formula & space group & method & remark & highest zone-center phonon [cm⁻¹] \\
\hline
Sr2Ti7O16 & R-3 & ML-r²SCAN & without LO-TO splitting & 800 \\
monoclinic WCuCa₂O₆ & P2₁/c & ML-HSE06 & without LO-TO splitting & 847 \\
Ta6Mo5Os & Immm & ML-r²SCAN & without LO-TO splitting & 267 \\
orthorhombic V₂Sb₅ & Pmmn & ML-r²SCAN & without LO-TO splitting & 256 \\